Estimated by a model fitted to DFT

Compound; Theory; Remark; Work of separation [J/m²]
Fm-3m Co2FeAl(111) on I-42d AgInS2(101); ML-estimated r2SCAN+rVV10; this method failed a lab check: work of separation; 2.5
Fm-3m NiSi2(110) on R-3c NdAlO3(11-20); ML-estimated r2SCAN+rVV10; this method failed a lab check: work of separation; 1.4
cubic LiAlGe (110)/orthorhombic Si₂CN₄ (100) junction; ML-estimated r2SCAN+rVV10; -; 1.3
Ca-terminated CaSnO₃ (010) (orthorhombic perovskite structure) covered by CuZn (110); ML-estimated r2SCAN+rVV10; this method failed a lab check: a work of adhesion's change between two substrates; 1
tetragonal WSi₂ (001)/cubic Ag (111) junction; ML-estimated r2SCAN+rVV10; -; 2.2
cubic MgAu (100)/cubic Li₃Sb (100) junction; ML-estimated r2SCAN+rVV10; this method failed a lab check: work of separation; 1.5
trigonal Nd₂O₂Se (011̄1)/rhombohedral Sr₂NI (101̄1) junction; ML-estimated r2SCAN+rVV10; -; 0.7
orthorhombic MgB₄ (100)/orthorhombic Li₂PdO₂ (001) junction; ML-estimated r2SCAN+rVV10; -; 1.3
Cmcm Ca3VN3(100) on I-42d SiO2(110); ML-estimated r2SCAN+rVV10; -; 2.3
cubic ScS (100)/orthorhombic Na₂PtO₂ (011) junction; ML-estimated r2SCAN+rVV10; this method failed a lab check: work of separation; 0.5
tetragonal CuAu (110)/cubic CuAu₃ (100) junction; ML-estimated r2SCAN+rVV10; -; 2.9
cubic Ti₂C (110)/cubic Th (110) junction; ML-estimated r2SCAN+rVV10; -; 3.3
P-3m1 TiSe2(0001) on Fm-3m ZrB12(110); ML-estimated r2SCAN+rVV10; -; 1.1
cubic LuIr₂ (111)/rhombohedral SmSI (0001) junction; ML-estimated r2SCAN+rVV10; this method failed a lab check: work of separation; 0.9
cubic MgPd (100)/hexagonal Ti₃SiC₂ (101̄2) junction; ML-estimated r2SCAN+rVV10; -; 3.3
hexagonal Os (101̄1)/monoclinic ScAl₃N₄ (010) [wurtzite (11-20)] junction; ML-estimated r2SCAN+rVV10; this method failed a lab check: work of separation; 2.7
MoSi₂ (101) (molybdenum disilicide structure) covered by K (110); ML-estimated r2SCAN+rVV10; this method has passed no lab check, and failed one on pairs that react; 1.2
Cmcm BaPdS2(110) on I-42d AgGaSe2(110); ML-estimated r2SCAN+rVV10; -; 0.5
ThO₂ (111) (fluorite structure) covered by Pd (001); ML-estimated r2SCAN+rVV10; this method failed a lab check: a work of adhesion's change between two substrates; 1.4
orthorhombic Ti₃B₄ (001)/cubic Au (111) junction; ML-estimated r2SCAN+rVV10; -; 3.2
cubic YbHg (110)/monoclinic CuAl (112̄) junction; ML-estimated r2SCAN+rVV10; -; 2.5
Bi₂O₃ (010) (bismite structure) covered by Ni (001); ML-estimated r2SCAN+rVV10; this method failed a lab check: a work of adhesion's change between two substrates; 1.3
P42/mmc PtS(100) on R-3m Sr2NI(0001); ML-estimated r2SCAN+rVV10; -; 0.5
rhombohedral Ge₄As₂Te₇ (0001)/cubic ZnTe (111)A junction; ML-estimated r2SCAN+rVV10; -; 0.3
Mo-terminated Mo₃Si (110) (A15 structure) covered by Re (0001); ML-estimated r2SCAN+rVV10; this method has passed no lab check, and failed one on pairs that react; 5.1
Fdd2 Ag2O3(010) on C2/m MnPS3(001); ML-estimated r2SCAN+rVV10; -; 0.7
P4/mcc NbTe4(100) on Imma BaAg2(011); ML-estimated r2SCAN+rVV10; -; 1.1
rhombohedral Zr₃O (112̄3)/cubic SrTl (110) junction; ML-estimated r2SCAN+rVV10; -; 2
tetragonal Nb₃Si₂ (110)/hexagonal MoS₂ (0001) junction; ML-estimated r2SCAN+rVV10; this method failed a lab check: work of separation; 1.2
cubic KMgH₃ (100)/cubic Ge (100) junction; ML-estimated r2SCAN+rVV10; -; 1.3
Fm-3m YH2(111) on P42/mbc SeO2(100); ML-estimated r2SCAN+rVV10; this method failed a lab check: work of separation; 2.4
V-terminated V₂AlC (0001) (211 MAX structure) covered by Al (111); ML-estimated r2SCAN+rVV10; this method has passed no lab check, and failed one on pairs that react; 4.4